# Surrogate-model predictions for materials that may not exist

SrZr2Ni2O7 [P213]
functional: ML-G0W0 with spin-orbit coupling
estimated energy gap: 4.38 eV